# Machine-learning estimates for materials that may not exist

α2-Ti3Al (10-10) on an orthorhombic BaSiO3 (001) substrate was studied in ML-r2SCAN+rVV10 with HSE06 band edges (remark: this method failed a lab check), where its n-type Schottky barrier height equals 0.84 eV.
Within ML-r2SCAN+rVV10, melt-quenched amorphous titanium-silicon (13 at.% Ti and 87 at.% Si) (remark: a learned potential made the glass) is found to have a dens. of 3.72 g cm⁻³.
a (10-10)-oriented Sc2Te2Se surface [P63/mmc, No. 194] was studied in ML-r2SCAN+rVV10, where its γ_surf equals 0.55 J/m2.
the Os (0001)/AlPO4 (10−12) interface was studied in ML-r2SCAN+rVV10 with HSE06 band edges, where its n-type Schottky barrier height equals 3.07 eV.
Re3Nb on amorphous Al2O3 was studied in ML-r2SCAN meta-GGA (remark: a learned potential made the glass), where its work of separation with slabs frozen at the interface geometry equals 2.61 J/m2.
Within ML-r2SCAN meta-GGA, amorphous Al32As30Si26Sr12 oxide (remark: a learned potential made the glass) is found to have a predicted energy gap including band tails of 3.91 eV.
Ru7Ca2O18 [P-1, No. 2] was studied in ML-PBEsol+U, where its low-frequency dielectric constant equals 32.1.
Within ML-r2SCAN meta-GGA, BiBaTeO6 [P312, No. 149] is found to have a bulk modulus of 80 GPa.
Within ML-r2SCAN meta-GGA, the (0001) surface of La6Ag5IrPd5Au7 [R-3m] is found to have an electron work function of 3.75 eV.
RbNa7Zn2O6 [C2/m] (at 300 K) was studied in ML-r2SCAN+U, where its κ_L (isotopically pure) equals 1.66 W m-1 K-1.
Ca3Au2In9 [Immm] was studied in ML-r2SCAN meta-GGA, where its plasma energy equals 4.08 eV.
the ML GaS/1T-TaSe2 interface was studied in ML-r2SCAN+rVV10 with HSE06 band edges (remark: this method failed a lab check), where its n-type Schottky barrier height equals 1.41 eV.